At the ML-r2SCAN+rVV10 level, Na(110) on YTaO4(010) (M′-fergusonite structure) (remark: this method failed a lab check) shows a work of separation of 0.5 J/m².